A fitted model's guesses for materials that may not exist.

Task: estimate the ML-r2SCAN+rVV10 result for the (001) face of In2NbO5 [Cmm2].
Answer: IP 5.14 eV

Q: What does ML-r2SCAN give for the (121) face of GeTeS [I2_12_12_1]?
A: The IP is 5.54 eV.

Q: What does ML-r2SCAN give for the (114) surface of MgZnS2 [P-4m2]?
A: The IP is 6.50 eV.

Q: What does ML-r2SCAN+rVV10 give for the (101) face of Ba5OSe4 [I4]?
A: The IP is 4.20 eV.